formula & space group & method & estimated electronic band gap [eV] \\
\hline
Ti2Te3 & P21/m & ML-DFT-r2SCAN & 0.00 \\
SnAg$_{4}$Te$_{5}$ & I4/m & ML-r2SCAN+rVV10 & 0.00 \\
NiGeF4 & Pmn21 & ML-r2SCAN+U+rVV10 & 4.08 \\
Tl$_{2}$BeO$_{6}$Se & P2$_{1}$3 & ML-DFT-r2SCAN & 3.81 \\